Machine-learning estimates, not calculations

P-421c Pd4Se(110) on Cc Cu2SiSe3(010) by ML-predicted r²SCAN+rVV10 (remark: this method failed a lab check: work of separation) -> ideal work of separation 1.99 J m-2
film of delafossite PtCoO2(01-12) on cubic ZnSe(110) by ML-predicted r²SCAN+rVV10 (remark: this method failed a lab check: work of separation) -> ideal work of separation 0.67 J m-2